Surrogate-model predictions

Mg(0001) on WC(10$\bar{1}$1) was studied in ML-predicted r²SCAN+rVV10, where its work of separation equals 2.6 J/m².
Within ML-predicted r²SCAN+rVV10, BaCu$_{4}$S$_{3}$(011) on Bi$_{2}$Al$_{4}$O$_{9}$(010) is found to have a work of separation of 0.2 J/m².
In$_{6}$S$_{7}$(001) on RbTbS$_{2}$(10$\bar{1}$4) was studied in ML-predicted r²SCAN+rVV10, where its work of separation equals 0.7 J/m².
Ta$_{2}$Ni(211) on tetragonal YSi$_{2}$(001) was studied in ML-predicted r²SCAN+rVV10, where its work of separation equals 4.1 J/m².
Fm-3m Rh(100) on P4/mmm K2PtCl4(001) was studied in ML-predicted r²SCAN+rVV10 (remark: this method failed a lab check: work of separation), where its work of separation equals 0.3 J/m².
ZrRh$_{3}$(111) on InSbS$_{3}$(001) was studied in ML-predicted r²SCAN+rVV10 (remark: this method failed a lab check: work of separation), where its work of separation equals 2.1 J/m².
TaN(10$\bar{1}$1) [P$\bar{6}$2m] on Bi$_{2}$O$_{3}$(010) was studied in ML-predicted r²SCAN+rVV10 (remark: this method failed a lab check: work of separation), where its work of separation equals 1.4 J/m².
Within ML-predicted r²SCAN+rVV10, Immm CsS(101) on R-3m SnSb2Te4(0001) is found to have a work of separation of 0.2 J/m².
Ni(111) on MgB-ended MgB2(10−14) (aluminium diboride structure) was studied in ML-predicted r²SCAN+rVV10 (remark: this method has passed no lab check, and failed one on pairs that react), where its work of separation equals 3.3 J/m².
the Zr-terminated SrZrO$_{3}$(010) (orthorhombic perovskite type)/Al(111) interface was studied in ML-predicted r²SCAN+rVV10 (remark: this method failed a lab check: a work of adhesion's change between two substrates), where its work of separation equals 1.2 J/m².
Pt$_{2}$Si(101) on AgCuS(100) was studied in ML-predicted r²SCAN+rVV10 (remark: this method failed a lab check: work of separation), where its work of separation equals 1.5 J/m².
Within ML-predicted r²SCAN+rVV10, Cu$_{3}$Ge(100) on ErMg(111) is found to have a work of separation of 2.6 J/m².